Surrogate-model predictions

At the estimated HSE06 level, the 1NN complex of Mo on the Hf sublattice with In on the Si sublattice in HfSiO4 (I41/amd) (remark: shallow levels aren't counted) shows a depth of the +2/+1 level below the CBM of 7.21 eV.
According to surrogate HSE06, Mg occupying one Al site with the Ag-on-Al substitution as its nearest neighbour in theta-Al2O3 (remark: shallow levels aren't counted) has a ε(0/-1) measured down from the conduction band edge of 5.71 eV.
At the ML-predicted HSE06 level, the Li_Sc-H_i complex in C-type Sc2O3 (remark: shallow levels aren't counted) shows a CBM-referenced depth of ε(-1/-3) of 1.09 eV.